Learned estimates of DFT results for known or invented materials

Task: estimate the ML model of a dielectric-dependent hybrid + SOC result for the β-(Al$_{0.25}$Ga$_{0.75}$)$_{2}$O$_{3}$/β-(Rh$_{0.125}$In$_{0.875}$)$_{2}$O$_{3}$ heterojunction on β-Al$_{1.25}$Ga$_{0.75}$O$_{3}$(001) (remark: this method failed a lab check).
Answer: conduction band step from β-Al$_{0.5}$Ga$_{1.5}$O$_{3}$ to β-Rh$_{0.25}$In$_{1.75}$O$_{3}$ -1.6 eV

Task: estimate the ML-DFT (r2SCAN) result for CuIn$_{4}$Mn$_{3}$O$_{14}$ [C2].
Answer: shear modulus 74 GPa

Q: What does ML-r2SCAN+rVV10 with HSE06 band edges give for the ZnSe (110)/ZnSiN$_{2}$ (100) interface?
A: The valence band step from ZnSiN$_{2}$ to ZnSe is 1.1 eV.

Task: estimate the ML-DFT (r2SCAN) result for the ZnO (10$\bar{1}$0)/HfSi$_{2}$ interface.
Answer: areal energy density of the interface -1.9 J/m^2

Q: What does ML-hybrid DFT (HSE06) give for a Cl atom occupying a S lattice site in CuAlS$_{2}$ [P$\bar{4}$m2] (remark: further charges may be stable)?
A: The ε(-/0) − E$_{v}$ is 2.3 eV.

Task: estimate the ML-hybrid DFT (HSE06) result for C$_{22}$H$_{24}$O$_{8}$ [P$\bar{1}$].
Answer: predicted electronic band gap 4.0 eV

Q: What does ML-hybrid DFT (HSE06) give for Mg$_{25}$SiSe$_{27}$ [Cm]?
A: The predicted electronic band gap is 2.5 eV.

Q: What does ML-DFT (r2SCAN) give for the AsNb$_{3}$P$_{4}$O$_{20}$ (10$\bar{2}$) surface [Pm]?
A: The specific surface energy is 0.9 J/m^2.